Crystal, Functional, Remark, Formation energy [eV/atom]
amorphous Ge43K40Sr17 oxide, ML-r²SCAN+rVV10, a learned potential made the glass, -2.19